| Crystal | Space group | Case | Method | Remark | Result |
|---|---|---|---|---|---|
| Mg4P6N12Se | I-43m | (110) surface, from the bulk band edges | ML-DFT-r2SCAN | - | ionization energy 7.0 eV |
| C14H17ClN2OS2 | P-1 | - | ML-r²SCAN+rVV10 | - | bulk modulus 12 GPa |
| In<sub>9</sub>Bi<sub>9</sub>As<sub>3</sub>O<sub>11</sub> | No. 11 | - | ML-r²SCAN+rVV10 | - | predicted band gap 0.0 eV |
| In<sub>0.125</sub>Al<sub>0.4375</sub>Ga<sub>0.4375</sub>Sb/Sn<sub>0.125</sub>Ge<sub>0.875</sub> heterojunction, coherently strained to (001)-oriented GaAs | - | - | ML-HSE06+SOC | this method failed a lab check | electron barrier from the first layer into the second -0.1 eV |
| PbHfO<sub>3</sub>/KTaO<sub>3</sub> heterojunction, coherently strained to (001)-oriented KNbO<sub>3</sub> | - | - | an ML model of a dielectric-dependent hybrid+SOC | this method failed a lab check | hole barrier from the first layer into the second 0.9 eV |
| AlSiSe<sub>3</sub>(0001) slab | No. 162 | from the bulk band edges | ML-r²SCAN+rVV10 | - | ionization energy 6.1 eV |
| Pb2HfO6 | P42/mnm | (100) surface, from the bulk band edges | ML-DFT-HSE06 | - | ionization energy 8.7 eV |
| gadolinium zirconium oxide (Gd<sub>2</sub>ZrO<sub>5</sub>) | No. 63 | - | ML-PBE0 | - | static dielectric constant 13 |
| Sc<sub>2</sub>Ir<sub>4</sub>Se<sub>2</sub>S<sub>7</sub> | No. 15 | - | ML-HSE06+D3 | - | predicted band gap 1.6 eV |
| sodium indium sulfide (NaInS<sub>2</sub>) | No. 166 | (10-17) facet | ML-DFT-r2SCAN | - | surface energy 0.4 J/m2 |
| zirconium rhenium nitride (Zr<sub>3</sub>Re<sub>10</sub>N<sub>20</sub>) | No. 51 | - | ML-DFT-r2SCAN | - | bulk modulus 250 GPa |
| film of Pb<sub>3</sub>Cr on a-ZrO<sub>2</sub> | - | - | ML-DFT-r2SCAN | a learned potential made the glass; this method failed a lab check | effective work function 4.1 eV |